Values estimated by a neural network for known or invented materials (not first-principles results):

When N12H21ClO3Ti2 (space group P-1) is calculated with ML-r2SCAN + spin-orbit coupling, the spin-splitting energy ΔE (CB) is 0.0 meV.
When RbAsH4 (space group Cmcm) is calculated with ML-r2SCAN + spin-orbit coupling, the spin-splitting energy ΔE (CB) is 0.0 meV.
When Li3La(BO3)2 (space group P21/c) is calculated with ML-r2SCAN + spin-orbit coupling, the spin-splitting energy ΔE (CB) is 0.0 meV.
We ran ML-r2SCAN + spin-orbit coupling on B14H12O4S (space group P4mm) and found that its spin-splitting energy ΔE (CB) is 0.0 meV.
We ran ML-r2SCAN + spin-orbit coupling on Sr2MgO2Br2 (space group I4/mmm) and found that its spin-splitting energy ΔE (CB) is 0.0 meV.
We ran ML-r2SCAN + spin-orbit coupling on C10H17N3SbS2 (space group P-1) and found that its spin-splitting energy ΔE (CB) is 0.0 meV.
When Y2NI2F (space group Ibam) is calculated with ML-r2SCAN + spin-orbit coupling, the spin-splitting energy ΔE (CB) is 0.0 meV.
When Na2TlInCl6 (space group R3) is calculated with ML-r2SCAN + spin-orbit coupling, the spin-splitting energy ΔE (CB) is 12.3 meV.
We ran ML-r2SCAN + spin-orbit coupling on LiRb2SrBr5 (space group Cmc21) and found that its spin-splitting energy ΔE (CB) is 0.0 meV.
When Ti2Pd2AlSb (space group I-42d) is calculated with ML-r2SCAN + spin-orbit coupling, the spin-splitting energy ΔE (CB) is 1.0 meV.
We ran ML-r2SCAN + spin-orbit coupling on CaCN2 (calcium cyanamide) (space group R-3m) and found that its spin-splitting energy ΔE (CB) is 0.0 meV.
We ran ML-r2SCAN + spin-orbit coupling on Ca6Y4B3SbO18 (space group R3m) and found that its spin-splitting energy ΔE (CB) is 0.0 meV.
We ran ML-r2SCAN + spin-orbit coupling on Cs4AcNpIn2Cl12 (space group R3) and found that its spin-splitting energy ΔE (CB) is 15.1 meV.
When ordered SrSe0.5S0.5 (space group Pmmn) is calculated with ML-r2SCAN + spin-orbit coupling, the spin-splitting energy ΔE (CB) is 0.0 meV.
When Sr3TiSn2O9 (space group P-3m1) is calculated with ML-r2SCAN + spin-orbit coupling, the spin-splitting energy ΔE (CB) is 0.0 meV.
When BaCa2SeO6 (space group P21/c) is calculated with ML-r2SCAN + spin-orbit coupling, the spin-splitting energy ΔE (CB) is 0.0 meV.
We ran ML-r2SCAN + spin-orbit coupling on Li4MnOs2Br10O2 (space group P-1) and found that its spin-splitting energy ΔE (CB) is 0.0 meV.
When Si(SO4)2 (space group R3) is calculated with ML-r2SCAN + spin-orbit coupling, the spin-splitting energy ΔE (CB) is 0.0 meV.
We ran ML-r2SCAN + spin-orbit coupling on SrCaYErO5 (space group P63mc) and found that its spin-splitting energy ΔE (CB) is 0.0 meV.
When C10H10N4S (space group P-1) is calculated with ML-r2SCAN + spin-orbit coupling, the spin-splitting energy ΔE (CB) is 0.0 meV.
We ran ML-r2SCAN + spin-orbit coupling on GeNb2O7 (space group Cm) and found that its spin-splitting energy ΔE (CB) is 0.1 meV.
When LiAuF4 (lithium tetrafluoroaurate) (space group I4/mcm) is calculated with ML-r2SCAN + spin-orbit coupling, the spin-splitting energy ΔE (CB) is 0.0 meV.
When HgTe3PdWO12 (space group P1) is calculated with ML-r2SCAN + spin-orbit coupling, the spin-splitting energy ΔE (CB) is 26.4 meV.
We ran ML-r2SCAN + spin-orbit coupling on C16H14IP3O2 (space group P1) and found that its spin-splitting energy ΔE (CB) is 0.1 meV.
When Sr2In2Te3H2Se (space group Cmcm) is calculated with ML-r2SCAN + spin-orbit coupling, the spin-splitting energy ΔE (CB) is 0.0 meV.
We ran ML-r2SCAN + spin-orbit coupling on Rb4Ba4BiRh3F24 (space group P-1) and found that its spin-splitting energy ΔE (CB) is 0.0 meV.
We ran ML-r2SCAN + spin-orbit coupling on C2S2Cl2O9 (space group Cc) and found that its spin-splitting energy ΔE (CB) is 0.0 meV.
We ran ML-r2SCAN + spin-orbit coupling on SrNb2O6 (strontium metaniobate) (space group C2/m) and found that its spin-splitting energy ΔE (CB) is 0.0 meV.
When Li6Ho3AlCr2Te12 (space group P-1) is calculated with ML-r2SCAN + spin-orbit coupling, the spin-splitting energy ΔE (CB) is 0.0 meV.
We ran ML-r2SCAN + spin-orbit coupling on Ba2Th3Si2Se14 (space group P21/m) and found that its spin-splitting energy ΔE (CB) is 0.0 meV.
We ran ML-r2SCAN + spin-orbit coupling on Nd2SiO5 (space group C2/c) and found that its spin-splitting energy ΔE (CB) is 0.0 meV.
We ran ML-r2SCAN + spin-orbit coupling on KIn4O6Cl (space group P6/mmm) and found that its spin-splitting energy ΔE (CB) is 0.0 meV.